- Ag3Pd6Ge (P21/m), (201) facet: ML-RPBE OH adsorption energy (RPBE) 0.6 eV